compound; space group; case; method; change in net magnetisation [μ_B]
Al2GeO5; Pnnm; neutral Al vacancy, Al-rich; ML-r²SCAN; 1.0
GaBN2; Pmc21; neutral vacant boron site (Va(B)), B-rich conditions; ML-r²SCAN; 2.0